1. Cd₂AuGaSe₄ (Cm, no. 8): ML-HSE06 hybrid DFT predicted bandgap 0.31 eV
2. MgCuSc₂S₄ (C2, no. 5): ML-HSE06 hybrid DFT predicted bandgap 0.05 eV
3. K₄Ba₈PAs₃O₄ (Pm, no. 6): ML-HSE06 hybrid DFT predicted bandgap 1.52 eV
4. Ca₃Be₃B₂Pd₃Pt₈ (Imma, no. 74): ML-HSE06 hybrid DFT predicted bandgap 0.00 eV
5. GaAsSe3 (C2/m): ML-HSE06 hybrid DFT predicted bandgap 1.19 eV
6. Gd2HoSb6 (C2/m): ML-HSE06 hybrid DFT (remark: 4f levels left out) predicted bandgap 0.00 eV
7. LaTi(PO₄)₂ (C2, no. 5): ML-HSE06 hybrid DFT predicted bandgap 3.42 eV
8. CoInTa₂O₈ (P2/c, no. 13): ML-DD-r2SCANH with spin-orbit coupling predicted bandgap 3.87 eV
9. Zr₃Sc₈Ge (R3m, no. 160): ML-HSE06 hybrid DFT predicted bandgap 0.00 eV
10. PuU₄In₁₂S₂₄ (Cmc2₁, no. 36): ML-HSE06 hybrid DFT predicted bandgap 1.28 eV
11. C12H9Cl2N5OZn2 (C2/c): ML-G0W0 with spin-orbit coupling predicted bandgap 5.49 eV
12. Ge₂HfO₆ (I4̄2d, no. 122): ML-HSE06 hybrid DFT predicted bandgap 6.02 eV
13. CsGeVCl6 (P312): ML-HSE06 hybrid DFT predicted bandgap 1.82 eV
14. Yb(OH)2Cl (P21/m): ML-GW (G0W0 from r2SCAN) predicted bandgap 4.10 eV
15. As₂Se₅ (P1̄, no. 2): ML-HSE06 hybrid DFT predicted bandgap 1.88 eV
16. Fr₃GdF₆ (I4/m, no. 87): ML-HSE06 hybrid DFT predicted bandgap 6.95 eV
17. Pu(SO4)(WO3) (P21/c): ML-HSE06 hybrid DFT predicted bandgap 2.38 eV
18. BaGe₂As₂ (P4₂mc, no. 105): ML-HSE06 with spin-orbit coupling predicted bandgap 0.58 eV
19. CsNaGdTaO₅ (P4/nmm, no. 129): ML-HSE06 hybrid DFT predicted bandgap 4.96 eV
20. C₁₄H₂₀MnN₂O₁₀ (P1̄, no. 2): ML-HSE06 hybrid DFT predicted bandgap 2.98 eV
21. Ac₆Y₄Al₅Cr₅Te₃₀ (P1, no. 1): ML-HSE06 hybrid DFT predicted bandgap 0.50 eV
22. Cu₂Mg₁₁S₁₂ (P3̄m1, no. 164): ML-HSE06 hybrid DFT predicted bandgap 3.05 eV
23. MnInCrO₄ (Imma, no. 74): ML-HSE06 hybrid DFT predicted bandgap 3.11 eV
24. Ce₂Ge₃O₉ (P1̄, no. 2): ML-HSE06 hybrid DFT predicted bandgap 2.92 eV
25. CsK₅I₆ (C2/m, no. 12): ML-HSE06 hybrid DFT predicted bandgap 4.98 eV
26. C₃H₁₅Cl₃MnNO₃P (P2₁, no. 4): ML-HSE06 hybrid DFT predicted bandgap 5.77 eV
27. Sr₆Zr₂TiSi₃N₁₂ (Pmmn, no. 59): ML-HSE06 hybrid DFT predicted bandgap 2.38 eV
28. MnSeCl₆ (R3, no. 146): ML-HSE06 hybrid DFT predicted bandgap 2.94 eV
29. MgGe₂Se₅ (P222₁, no. 17): ML-HSE06 hybrid DFT predicted bandgap 2.16 eV
30. Ba₄ZrTi₃O₁₂ (P4/mmm, no. 123): ML-HSE06 hybrid DFT predicted bandgap 3.20 eV
31. Ag3RhHfO5 (Cc): ML-HSE06 hybrid DFT predicted bandgap 2.22 eV
32. SmBiO4 (C2/c): ML-HSE06 hybrid DFT (remark: 4f levels left out) predicted bandgap 2.24 eV